Within ML-r2SCAN, quasi-harmonic to first order, La7NaP2O17 in #15 is found to have a mean linear thermal expansion at 300 K by r2SCAN of 9.2 10⁻⁶/K.
PtIrRhTa in #47 was studied in ML-r²SCAN, where its plasma frequency equals 4.70 eV.
aluminum phosphide (001) contacted by WRh3 was studied in ML-r²SCAN, where its interface energy equals 0.56 J/m².
Within ML-r2SCAN+rVV10, Sr2In2Rb(001) surface in #139 is found to have a work function of 2.02 eV.